Values estimated by a neural network

Crystal & Symmetry & Functional & Static dielectric constant \\
\hline
orthorhombic Ga₂NiS₄ & Pnma, #62 & ML-r2SCAN+rVV10 & 10.0 \\